Surrogate-model predictions

2H-MoS2 [P63/mmc], C on S's site next to Mg on Mo's site; ML-HSE06; binding energy of the complex (isolated defects minus complex) for C_{S}[−] + Mg_{Mo}[2−] ⇌ (C_{S}–Mg_{Mo})[3−]: -0.12 eV
corundum (alumina), Ge–Si complex (Ge_{Al}–Si_{O}); ML-estimated HSE06 (remark: shallow levels aren't counted); E_CBM - E(5+/3+): 6.41 eV